- Ni(111) bonded to YAlO3(010) (orthorhombic perovskite structure): ML-r2SCAN+rVV10 with HSE06 band edges electron barrier 4.12 eV